Within ML-r²SCAN, the (113) surface plane of Be12AlZn3Ga2Fe6Pt3 in P4/mmm is found to have a specific surface energy of 1.89 J m⁻².
The (10-12) surface of Li2Rh3In in P-3m1 was studied in ML-r²SCAN+rVV10, where its specific surface energy equals 1.74 J m⁻².